Estimates for ideal, clean interfaces

[surrogate r²SCAN+rVV10] P63/mmc Lu(10-11) on P6/mmm LaZn5(10-10): W_sep = 2.79 J/m^2
[surrogate r²SCAN+rVV10] AlInN₂(100) [Pmc2₁] [wurtzite (11-20)] with a B₆P(01-12) [R-3m] overlayer: W_sep = 3.52 J/m^2
[surrogate r²SCAN+rVV10] Ba₂ZrS₄(001) [I4/mmm] with a Ba₄As₂O(001) [I4/mmm] overlayer: W_sep = 0.95 J/m^2
[surrogate r²SCAN+rVV10] CuAlSe₂(110) [I-42d] with an YGe₃(010) [Cmcm] overlayer (remark: this method failed a lab check: work of separation): W_sep = 1.4 J/m^2
[surrogate r²SCAN+rVV10] TiSb₂(110) [I4/mcm] with a TiGa₃(101) [I4/mmm] overlayer: W_sep = 2.21 J/m^2
[surrogate r²SCAN+rVV10] LaNi₂(111) [Fd-3m] with a CoB(001) [Pnma] overlayer: W_sep = 3.53 J/m^2
[surrogate r²SCAN+rVV10] Ti₂InN(0001) [P6₃/mmc] with a Zn(0001) [P6₃/mmc] overlayer: W_sep = 3.37 J/m^2
[surrogate r²SCAN+rVV10] Co₂MnSn(111) [Fm-3m] with a V₂AlC(0001) [P6₃/mmc] overlayer: W_sep = 5.2 J/m^2
[surrogate r²SCAN+rVV10] ScAlN₂(010) [Pmc2₁] [wurtzite (10-10)] with a Ca₃BiN(100) [Pm-3m] overlayer: W_sep = 1.76 J/m^2
[surrogate r²SCAN+rVV10] HfIr₃(100) [Pm-3m] with a HoAs(100) [Fm-3m] overlayer: W_sep = 3.78 J/m^2
[surrogate r²SCAN+rVV10] KNbO₃(010) [Amm2] with a CoAl(110) [Pm-3m] overlayer (remark: this method failed a lab check: work of separation): W_sep = 1.08 J/m^2
[surrogate r²SCAN+rVV10] Pm-3m CuAu3(100) on Fm-3m Pd(100): W_sep = 4.01 J/m^2
[surrogate r²SCAN+rVV10] P63/mmc AuSn(10-10) on Fm-3m CaF2(111) (remark: this method failed a lab check: work of separation): W_sep = 0.26 J/m^2
[surrogate r²SCAN+rVV10] CuGaS₂(110) [I-42d] with a Zr₂Se(100) [Pnnm] overlayer (remark: this method failed a lab check: work of separation): W_sep = 1.62 J/m^2
[surrogate r²SCAN+rVV10] Pd₂Ge(10-10) [P-62m] with a TiAl(101) [P4/mmm] overlayer: W_sep = 3.49 J/m^2
[surrogate r²SCAN+rVV10] TaN(11-20) [P-62m] with a Cr₃Si(100) [Pm-3n] overlayer: W_sep = 3.1 J/m^2